Estimated by a model fitted to DFT

{"formula": "CoB(210) (Pnma) on a TiSi₂(111) (Fddd) substrate", "xc": "ML-r²SCAN+rVV10", "work of separation [J/m2]": 2.7}
{"formula": "Fm-3m PrH2(110) on Cmcm Hf3AlN(010)", "xc": "ML-r²SCAN+rVV10", "work of separation [J/m2]": 2}
{"formula": "GaP(100) (F4̄3m) on a BeTe(100) (F4̄3m) substrate", "xc": "ML-r²SCAN+rVV10", "work of separation [J/m2]": 1.5}
{"formula": "P4/nmm ZrS(001) on Im-3m K(100)", "xc": "ML-r²SCAN+rVV10", "work of separation [J/m2]": 0.4}
{"formula": "Ni(001) coating on W-terminated W₂B(001)", "xc": "ML-r²SCAN+rVV10", "remark": "this method has passed no lab check, and failed one on pairs that react", "work of separation [J/m2]": 5.3}
{"formula": "PbF₂(111) (Fm3̄m) on a GaSb(111)B (F4̄3m) substrate", "xc": "ML-r²SCAN+rVV10", "work of separation [J/m2]": 0.4}
{"formula": "I4/mmm VNi3(101) on P6/mmm YbSi2(10-11)", "xc": "ML-r²SCAN+rVV10", "work of separation [J/m2]": 3.7}
{"formula": "Pt(110) (Fm3̄m) on a TaB₂(0001) (P6/mmm) substrate", "xc": "ML-r²SCAN+rVV10", "work of separation [J/m2]": 6}
{"formula": "PtTe₂(0001) (P3̄m1) on a ZrTe₂(0001) (P3̄m1) substrate", "xc": "ML-r²SCAN+rVV10", "work of separation [J/m2]": 0.4}
{"formula": "HfW₂(110) (Fd3̄m) on a CsS(101) (Immm) substrate", "xc": "ML-r²SCAN+rVV10", "remark": "this method failed a lab check: work of separation", "work of separation [J/m2]": 1.3}
{"formula": "P63/mmc YSF(10-10) on P4/nmm SrHCl(001)", "xc": "ML-r²SCAN+rVV10", "work of separation [J/m2]": 0.2}
{"formula": "Re(0001) (P6₃/mmc) on a Li₂PdO₂(001) (Immm) substrate", "xc": "ML-r²SCAN+rVV10", "remark": "this method failed a lab check: work of separation", "work of separation [J/m2]": 1.1}
{"formula": "NdS(100) (Fm3̄m) on a ZnGa₂Se₄(001) (I4̄) substrate", "xc": "ML-r²SCAN+rVV10", "remark": "this method failed a lab check: work of separation", "work of separation [J/m2]": 1.5}
{"formula": "RhSi(110) (P2₁3) on an YCuS₂(001) (Pnma) substrate", "xc": "ML-r²SCAN+rVV10", "remark": "this method failed a lab check: work of separation", "work of separation [J/m2]": 0.7}
{"formula": "I4/mcm Mo2B(211) on I4/mmm In(001)", "xc": "ML-r²SCAN+rVV10", "work of separation [J/m2]": 2.5}
{"formula": "Sc₂S₃(001) (Fddd) on a CsS(101) (Immm) substrate", "xc": "ML-r²SCAN+rVV10", "work of separation [J/m2]": 0.9}